Surrogate-model predictions

Crystal & Method & Remark & Interfacial work of separation [J m⁻²] \\
\hline
Cmcm TaB(010) on Pm-3m HoTl(111) & surrogate r²SCAN+rVV10 & - & 3.54 \\
trigonal ZrTe2(0001)/rhombohedral TlBiS2(0001) interface & surrogate r²SCAN+rVV10 & this method failed a lab check: work of separation & 0.3 \\
Zr(0001) on N-ended MoN(11−20) (δ-MoN structure) & surrogate r²SCAN+rVV10 & this method has passed no lab check, and failed one on pairs that react & 4.43 \\
cubic Si(111)/hexagonal InGaO3(10-12) interface & surrogate r²SCAN+rVV10 & - & 2.42 \\
Cmcm AgCuS(110) on R-3m RbLaS2(10-11) & surrogate r²SCAN+rVV10 & - & 0.75 \\
Pm-3m HoRh(110) on Fm-3m Pt(110) & surrogate r²SCAN+rVV10 & - & 4.5 \\
C49 ZrSi2(010)/TaN(10-11) [P-6m2] interface & surrogate r²SCAN+rVV10 & - & 4.39 \\
I-4 Cu2ZnSnS4(100) on I4/mmm Na2HgO2(001) & surrogate r²SCAN+rVV10 & - & 0.22 \\
cubic TmAu(111)/rhombohedral Y6WO12(10-11) interface & surrogate r²SCAN+rVV10 & this method failed a lab check: work of separation & 2.42 \\
hexagonal Ti2AlC(0001)/α-MoGe2(100) interface & surrogate r²SCAN+rVV10 & - & 4.27 \\
hexagonal YCu5(0001)/trigonal SiTe2(0001) interface & surrogate r²SCAN+rVV10 & - & 2.02 \\
I4/mmm Ba2HfS4(101) on P-3m1 BaMg2Bi2(0001) & surrogate r²SCAN+rVV10 & - & 0.8 \\
monoclinic Pd5B2(100)/cubic Ir(111) interface & surrogate r²SCAN+rVV10 & - & 3.93 \\
cubic CoGa(110)/perovskite YScO3(001) interface & surrogate r²SCAN+rVV10 & this method failed a lab check: work of separation & 1.39 \\
Pnma Ru4Si3(001) on I-42d ZnGeP2(110) & surrogate r²SCAN+rVV10 & this method failed a lab check: work of separation & 2.55 \\
Pa-3 PtAs2(100) on F-43m InAs(100) & surrogate r²SCAN+rVV10 & - & 1.28 \\
P-6m2 TaN(11-20) on I4/mmm Gd2BiO2(001) & surrogate r²SCAN+rVV10 & - & 2.8 \\
cubic CaS(100)/cubic MgTe2(110) interface & surrogate r²SCAN+rVV10 & - & 0.42 \\
half-Heusler ThNiSn(110)/orthorhombic AlTaO4(010) interface & surrogate r²SCAN+rVV10 & - & 1.4 \\
hexagonal Zn(0001)/hexagonal Zr(10-10) interface & surrogate r²SCAN+rVV10 & - & 2.87 \\
orthorhombic NiGe(001)/rock-salt InTe(100) interface & surrogate r²SCAN+rVV10 & - & 1.02 \\
tetragonal MoSi2(101)/orthorhombic YGe(010) interface & surrogate r²SCAN+rVV10 & - & 2.75 \\
CsCl-type PrCd(100)/monoclinic Pt5Se4(001) interface & surrogate r²SCAN+rVV10 & - & 2.97 \\
MgB2(10−11) covered by Ca(001) & surrogate r²SCAN+rVV10 & this method has passed no lab check, and failed one on pairs that react & 1.71 \\